Compound  Symmetry  Functional  Plasmonic quality −ε1/ε2 at 633 nm
Nd2CZn7  P3m1  ML-r2SCAN  0.11
cubic Y6Mg23S  Fm-3m, no. 225  ML-r2SCAN  0.55
orthorhombic Mo3PN  Cmcm, no. 63  ML-r2SCAN  0.20
rhombohedral Y2Co14Ga3  R3m, no. 160  ML-r2SCAN  0.28
monoclinic Ni2IrTe4  C2/m, no. 12  ML-r2SCAN  0.22
Hf2Zr2Ti3Ni6Pt8  C2/m  ML-r2SCAN  0.00
Ti2Pt3Cu2  C2/m  ML-r2SCAN  0.00
orthorhombic Ba2AuGe7  Pmm2, no. 25  ML-r2SCAN  0.10